Surrogate-model predictions

Task: estimate the estimated HSE result for W on Hf's site next to interstitial Ni in HfO2 [Pca21].
Answer: binding energy (positive if they attract) (between neutral defects) 0.62 eV